{"compound": "Sc2MgSn2", "space_group": "P4/mbm", "method": "ML-r²SCAN", "bulk modulus [GPa]": 71}
{"compound": "CaLa4Si3O13", "space_group": "P63", "method": "ML-r²SCAN", "mean lattice thermal conductivity with one isotope of each element at 300 K by the Boltzmann equation in r2SCAN [W/(m K)]": 1.72}